- potassium molybdenum tungsten sulfide (K6MoW2S12) (space group Pmn21), temp. 300 K: ML-r2SCAN+rVV10 isotopically pure lattice thermal conductivity 0.38 W/(m K)